Approximate values from a learned model for possibly hypothetical materials (not simulated directly).

At the ML-r²SCAN+rVV10 with HSE06 band edges level, a Mo2N(100) [I41/amd]/Mg2Si(111) [Fm-3m] stack (remark: this method failed a lab check) shows an E_c − E_F at the interface of 0.0 eV.
At the ML-r²SCAN+rVV10 with HSE06 band edges level, a TaSi2(10-10) [P6422]/AlGaAs2(100) [P-4m2] [zincblende (110)] stack, coincidence cell 4 (remark: this method failed a lab check) shows an E_c − E_F at the interface of 1.0 eV.
According to ML-r²SCAN+rVV10 with HSE06 band edges, an IrO2(110) [P42/mnm]/K2PtCl4(001) [P4/mmm] stack (remark: this method failed a lab check) has an E_c − E_F at the interface of 2.2 eV.
At the ML-r²SCAN+rVV10 with HSE06 band edges level, a LaZn5(10-10) [P6/mmm]/BaS(100) [Fm-3m] stack (remark: this method failed a lab check) shows an E_c − E_F at the interface of 0.5 eV.
At the ML-r²SCAN+rVV10 with HSE06 band edges level, Pm-3m HoMg(110) on P63/mmc SrIn2P2(0001) (remark: this method failed a lab check; 4f levels left out) shows an E_c − E_F at the interface of 0.8 eV.
According to ML-r²SCAN+rVV10 with HSE06 band edges, Fm-3m YH2(110) on Fm-3m CaF2(110), fit 4 (remark: this method failed a lab check) has an E_c − E_F at the interface of 1.7 eV.
At the ML-r²SCAN+rVV10 with HSE06 band edges level, a ScPt(110) [Pm-3m]/BaCu2S2(100) [Pnma] stack (remark: this method failed a lab check) shows an E_c − E_F at the interface of 0.9 eV.
According to ML-r²SCAN+rVV10 with HSE06 band edges, a Pd2Si(10-10) [P-62m]/BaZrN2(001) [P4/nmm] stack, coincidence cell 2 (remark: this method failed a lab check) has an E_c − E_F at the interface of 0.8 eV.
At the ML-r²SCAN+rVV10 with HSE06 band edges level, a NiSb(0001) [P63/mmc]/BaZrN2(001) [P4/nmm] stack (remark: this method failed a lab check) shows an E_c − E_F at the interface of 0.5 eV.
According to ML-r²SCAN+rVV10 with HSE06 band edges, a Pt(111) [Fm-3m]/RbNdSe2(10-14) [R-3m] stack (remark: this method failed a lab check; 4f levels left out) has an E_c − E_F at the interface of 1.1 eV.
At the ML-r²SCAN+rVV10 with HSE06 band edges level, a MoP(10-10) [P-6m2]/Zr3SiO8(001) [I-42m] stack (remark: this method failed a lab check) shows an E_c − E_F at the interface of 1.6 eV.
According to ML-r²SCAN+rVV10 with HSE06 band edges, an Ag(110) [Fm-3m]/AlN(10-10) [P63mc] stack (remark: this method failed a lab check) has an E_c − E_F at the interface of 3.1 eV.